{"formula": "Pd₆CoGa₁₂Ba₃", "sg": "R-3, rhombohedral", "xc": "ML-r²SCAN", "plasma frequency [eV]": 2.80}
{"formula": "PtSe₂(0001) contact on CuBS₂(110)", "xc": "ML-r2SCAN+rVV10 with HSE06 band edges", "remark": "this method failed a lab check", "electron barrier [eV]": 1.55}
{"formula": "Zr3Ni on amorphous HfSiO4", "xc": "ML-r²SCAN", "remark": "a learned potential made the glass; this method failed a lab check", "effective work function [eV]": 3.90}
{"formula": "Rh₂S₃(001)/polar orthorhombic ZrO₂(110) stack", "xc": "ML-r2SCAN+rVV10 with HSE06 band edges", "valence offset (film less substrate) [eV]": 2.23}
{"formula": "BaCuAl2", "sg": "R3m", "xc": "ML-r²SCAN", "bulk modulus [GPa]": 50.1}
{"formula": "Ca₂GeSe₃", "sg": "Immm, orthorhombic", "xc": "ML-r2SCAN+rVV10", "predicted band gap [eV]": 1.67}
{"formula": "Cu₅C₂S₇", "sg": "Cc, monoclinic", "case": "pair of Cu_C and C_Cu antisite defects, charge: 0", "xc": "ML-r²SCAN", "energy to exchange two nearby atoms [eV]": 1.60}
{"formula": "glassy C₀.₉₈H₀.₀₂ (2.508 g/cm3)", "xc": "ML-r2SCAN+rVV10", "remark": "a learned potential made the glass", "formation energy [eV/atom]": 0.57}
{"formula": "GaAsP (87.5% P)/SiGe (78.125% Ge) heterojunction, pseudomorphic on GaAs(110)", "xc": "ML-HSE06+SOC", "remark": "this method failed a lab check", "electron barrier from the first layer into the second [eV]": -0.16}
{"formula": "MgBeGe₂As₄", "sg": "I-42m, tetragonal", "case": "H in an interstitial position", "xc": "an ML model of the study of a defect (r2SCAN, against HSE06's band edges)", "remark": "further charges may be stable", "defect's formation energy in mid-gap, under the growth that favours it [eV]": 1.27}
{"formula": "IrSc₂Se₂O₃", "sg": "P-1, triclinic", "xc": "ML-r²SCAN", "phonon-limited resistivity at 300 K [μΩ cm]": 66}
{"formula": "amorphous Si80Ti20 oxide", "xc": "an ML model of a learned potential", "density [g/cm³]": 2.36}
{"formula": "(111) Au₃Ag₅Si₂ surface", "sg": "Ia-3, cubic", "xc": "ML-r²SCAN", "work function [eV]": 4.62}
{"formula": "(210) Ga₃Y surface", "sg": "Pm-3m, cubic", "xc": "ML-r²SCAN", "work function [eV]": 3.82}
{"formula": "Ru₂Y₂Si₂C", "sg": "C2/m, monoclinic", "xc": "ML-r²SCAN", "plasma frequency [eV]": 3.14}
{"formula": "Zn₂Ru₂Ca", "sg": "P4/nmm, tetragonal", "xc": "ML-r²SCAN", "plasma frequency [eV]": 3.48}
{"formula": "CaBa₂Te₃", "sg": "P-3m1, trigonal", "xc": "ML-r2SCAN+rVV10", "remark": "without LO-TO splitting", "highest zone-center phonon [cm⁻¹]": 181}
{"formula": "ZnLi2O2", "sg": "I4/mmm", "case": "(116) surface", "xc": "ML-r2SCAN+rVV10", "surface energy [J/m²]": 0.79}
{"formula": "(111) Cs₆Cd₃HgTe₂Au₇ surface", "sg": "P-4m2, tetragonal", "xc": "ML-GGA-PBEsol", "work function [eV]": 2.70}
{"formula": "SrAgS₂O₈", "sg": "P-1, triclinic", "xc": "ML-r²SCAN", "electron effective mass [electron masses]": 15.0}
{"formula": "In₂Zn₅S₈", "sg": "C2, monoclinic", "xc": "ML-r²SCAN", "electronic permittivity": 5.58}
{"formula": "Sn₅AgPtLa", "sg": "Imm2, orthorhombic", "xc": "ML-r²SCAN", "plasma frequency [eV]": 3.94}
{"formula": "Zn₃Sb₂As₄", "sg": "P2₁/c, monoclinic", "xc": "ML-HSE", "predicted band gap [eV]": 0.86}
{"formula": "crystalline CrYC₂/a-ZrO₂", "xc": "ML-r²SCAN", "remark": "a learned potential made the glass", "unrelaxed work of separation [J/m²]": 3.40}